Compound	Space group	Case	Theory	Remark	Result
amorphous Ge26Sn13S61	-	-	ML-r2SCAN+rVV10	a learned potential made the glass	mass density ρm 3.43 g/cm3
glassy Ge26Te74	-	-	ML-r2SCAN	a learned potential made the glass	static relative permittivity 28.2
Sr(111)/orthorhombic perovskite-type NaTaO3(001) stack	-	-	ML-r2SCAN+rVV10 with HSE06 band edges	-	electron Schottky barrier -0.13 eV
crystalline Mo3HfN4 on top of amorphous SiO2	-	-	ML-r2SCAN	a learned potential made the glass; this method failed a lab check	effective work function 3.53 eV
InAs1−xPx (x = 0.625)–InxAl1−xP (x = 0.75) heterointerface on a (001) InAs0.5625P0.4375 substrate	-	-	ML-HSE06 with spin–orbit coupling	this method failed a lab check	ΔEc (In0.75Al0.25P relative to InAs0.375P0.625) 0.48 eV
CdO(100) [Fm-3m] contacted by HfSi(001) [Pnma]	-	-	ML-r2SCAN+rVV10 with HSE06 band edges	this method failed a lab check	electron Schottky barrier -1.02 eV
NaAuBr4	P21/c	-	ML-r2SCAN and r2SCAN+rVV10	-	ε_inf 4.65
Hf3Zr9O23	P1	-	ML-r2SCAN	-	compression modulus 202 GPa
Li2TiN2	P-3m1	neutral N vacancy, N-rich	ML-r2SCAN	-	ΔEf 3.15 eV
CaNi4Zn2	I4/mmm	-	ML-r2SCAN	-	plasma energy ħω_p (r2SCAN) 3.79 eV
CaSi4O9	P21	-	ML-r2SCAN	-	formation energy per atom -3.06 eV atom⁻¹
Ir7Sc4S4	C2/m	S migration by the vacancy mechanism, path: the easiest	ML-r2SCAN on a learned potential's paths	-	migration barrier Em 2.66 eV
BaCaNi4P4	P4/mmm	-	ML-r2SCAN	-	shear modulus 44.2 GPa
NiTe2–1L SnS interface	-	-	ML-r2SCAN+rVV10 with HSE06 band edges	this method failed a lab check	electron Schottky barrier 1.24 eV
C6Cl6CoO6S	Pnma	-	ML-r2SCAN+rVV10	-	compression modulus 14.1 GPa
Mg4Nb2Zn3B9	Cm	-	ML-r2SCAN	-	estimated E_gap 0.00 eV